Machine-learning estimates, not calculations

Within ML-HSE06, the Cu-Mg pair (Cu_Hf–Mg_Hf) in monoclinic HfO2 (P2_1/c) is found to have a binding energy of the complex for Fermi level at the host's own trapped hole's level (positive = bound) of 0.48 eV.

The Sr-N pair (Sr_Zr–N_i) in monoclinic ZrO2 was studied in ML-HSE06, where its binding energy of the complex for Sr_Zr^- + N_i^2+ -> (Sr_Zr-N_i)^+ (positive = bound) equals 1.79 eV.

Zr on Al's site next to interstitial Ni in wurtzite AlN (P63mc) was studied in ML-HSE06, where its binding energy of the complex for Zr_Al^+ + Ni_i^0 -> (Zr_Al-Ni_i)^+ (positive = bound) equals 0.4 eV.

Within ML-estimated HSE06, the S-Y pair (S_O–Y_Si) in α-quartz SiO2 (P3_221) (remark: shallow levels aren't counted) is found to have an acceptor ionization energy (0/−) of 3.48 eV.

Within ML-predicted HSE06, In on Hf's site next to Sr on Hf's site in HfZrO4 (Pc) (an ordered alloy) is found to have a binding energy of the complex for neutral defects (positive = bound) of 0.61 eV.

Within ML-HSE06, O on Si's site next to Ti on Si's site in 4H-SiC (P63mc) (remark: shallow levels aren't counted) is found to have a (−/2−) thermodynamic transition level below the conduction band edge of 0.28 eV.

C on O's site next to interstitial Co in theta-Al2O3 (C2/m) was studied in surrogate HSE06 (remark: shallow levels aren't counted), where its (4+/2+) thermodynamic transition level above the valence band edge equals 1.19 eV.

Within ML-estimated HSE06, the F-Fe pair (F_O–Fe_i) in rutile SnO2 (remark: shallow levels aren't counted) is found to have a (3+/2+) thermodynamic transition level above the valence band edge of 1.48 eV.

A defect pair of a substitutional Sb dopant and the vanadium interstitial in diamond cubic Si was studied in ML-estimated HSE06 (remark: shallow levels aren't counted), where its (+/0) thermodynamic transition level above the valence band edge equals 0.95 eV.

The Be-Sb pair (Be_C–Sb_C) in diamond (C) was studied in estimated HSE06, where its binding energy of the complex for p-type limit, EF = Ev (positive = bound) equals 4.43 eV.

The Ca-La pair (Ca_Ga–La_Ga) in wurtzite GaN was studied in surrogate HSE06 (remark: shallow levels aren't counted), where its (+/0) thermodynamic transition level above the valence band edge equals 0.22 eV.

Nb hopping between interstitial positions in Si3N4 (P6_3/m) (β-phase, q=+2) was studied in surrogate HSE06, where its migration barrier equals 1.2 eV.

Sb hopping between interstitial positions in MgO (Fm-3m) (rock-salt, q=+1) was studied in surrogate r²SCAN, where its migration barrier equals 0.98 eV.

Be on Hf's site next to P on Si's site in HfSiO4 (I41/amd) was studied in ML-predicted HSE06 (remark: shallow levels aren't counted), where its (+/0) thermodynamic transition level above the valence band edge equals 0.96 eV.

Re hopping between interstitial positions in Ge (Fd-3m) (diamond-cubic, q=+2) was studied in ML-estimated HSE06, where its migration barrier equals 1.1 eV.